Neural-network predictions for real and hypothetical materials (not calculations).

[ML-r2SCAN, from the Fermi surface] Mg2Ag6Sn in C2/m: mean free-carrier plasma frequency ω_pl = 6.35 eV
[ML-DFT-r2SCAN] tetragonal Y10In20Ni3As15Pt2 in P-4m2: unscreened plasma frequency = 2.35 eV